formula & space group & system & functional & result \\
\hline
La$_2$CoPdMg & P4/mmm & - & ML-r²SCAN & v$_m$ 2.03 km s⁻¹ \\
MnCuSn$_2$Ge$_4$S$_{10}$ & C2 & - & ML-r2SCAN+rVV10 & spontaneous magnetization 0.102 T \\
In3ScO6 & R-3 & (21-34) surface, from the bulk band edges & ML-r²SCAN & EA 3.76 eV \\
BaCoS$_2$ & P2$_1$/m & (001) surface & ML-r2SCAN+rVV10 & estimated band gap at the surface 0.48 eV \\